Surrogate-model predictions

[ML-estimated r²SCAN+rVV10] hexagonal TaSi2 (10-11)/tetragonal Ag2BaGeS4 (100) interface (remark: this method failed a lab check: work of separation): interface separation energy = 1.3 J/m2
[ML-estimated r²SCAN+rVV10] rhombohedral Bi2Se3 (0001)/orthorhombic InOF (101) interface: interface separation energy = 0.3 J/m2
[ML-estimated r²SCAN+rVV10] tetragonal NbAs (103)/orthorhombic Ni2Si (100) interface: interface separation energy = 2.7 J/m2
[ML-estimated r²SCAN+rVV10] P63/mmc Ti(0001) on I-42d AgAlS2(110) (remark: this method failed a lab check: work of separation): interface separation energy = 2.7 J/m2
[ML-estimated r²SCAN+rVV10] tetragonal Sr4As2O (001)/rhombohedral La4Ti3O12 (10-14) interface: interface separation energy = 1 J/m2
[ML-estimated r²SCAN+rVV10] cubic NaBr (100)/tetragonal ZnF2 (100) interface: interface separation energy = 0.4 J/m2
[ML-estimated r²SCAN+rVV10] Pa-3 CuS2(100) on P-4m2 AlInAs2(001) [zincblende (100)] (remark: this method failed a lab check: work of separation): interface separation energy = 0.7 J/m2
[ML-estimated r²SCAN+rVV10] tetragonal zirconia-structured ZrO2 (001) with a Ni (001) overlayer (remark: this method failed a lab check: a work of adhesion's change between two substrates): work of interfacial separation per unit area = 1.7 J/m2
[ML-estimated r²SCAN+rVV10] CoAl(110) on RuB2(110) (ruthenium diboride structure) (remark: this method has passed no lab check, and failed one on pairs that react): work of interfacial separation per unit area = 4.2 J/m2
[ML-estimated r²SCAN+rVV10] cubic LaB6 (111)/bcc Cr (100) interface: interface separation energy = 2.2 J/m2
[ML-estimated r²SCAN+rVV10] hexagonal Hf (10-10)/tetragonal Nb5Se4 (100) interface: interface separation energy = 1.8 J/m2
[ML-estimated r²SCAN+rVV10] cubic SrO (100)/rhombohedral NiTiO3 (0001) interface: interface separation energy = 1.6 J/m2
[ML-estimated r²SCAN+rVV10] P63/mmc Cr2AlC(0001) on P4/mmm MnPt(001): interface separation energy = 5.1 J/m2
[ML-estimated r²SCAN+rVV10] tetragonal MnIr (101)/tetragonal MgF2 (101) interface (remark: this method failed a lab check: work of separation): interface separation energy = 1.1 J/m2
[ML-estimated r²SCAN+rVV10] hexagonal Nb2AlC (0001)/cubic AlAs (111)B interface (remark: this method failed a lab check: work of separation): interface separation energy = 3.5 J/m2
[ML-estimated r²SCAN+rVV10] Fm-3m AgBr(100) on P4/nmm AgLaOS(102): interface separation energy = 0.9 J/m2
[ML-estimated r²SCAN+rVV10] cubic ZrMo2 (111)/hexagonal Ho (0001) interface: interface separation energy = 3.7 J/m2
[ML-estimated r²SCAN+rVV10] P63/mmc Dy(0001) on Cmcm HfGe2(001): interface separation energy = 2.8 J/m2
[ML-estimated r²SCAN+rVV10] Cu3Au-type HfIr3 (111)/monoclinic NbSb2 (10-1) interface: interface separation energy = 2.5 J/m2
[ML-estimated r²SCAN+rVV10] tetragonal TaP (103)/tetragonal TeO2 (110) interface (remark: this method failed a lab check: work of separation): interface separation energy = 1 J/m2
[ML-estimated r²SCAN+rVV10] P-3m1 CaMg2As2(0001) on R-3m MgAl2Se4(0001): interface separation energy = 0.3 J/m2
[ML-estimated r²SCAN+rVV10] orthorhombic perovskite SrNbO3 (010)/tetragonal AgGaS2 (101) interface (remark: this method failed a lab check: work of separation): interface separation energy = 1.2 J/m2
[ML-estimated r²SCAN+rVV10] orthorhombic CrB (010)/rhombohedral PtTe (0001) interface: interface separation energy = 2.3 J/m2
[ML-estimated r²SCAN+rVV10] YB-terminated YB2 (11−21) with a Cu (111) overlayer (remark: this method has passed no lab check, and failed one on pairs that react): work of interfacial separation per unit area = 2.9 J/m2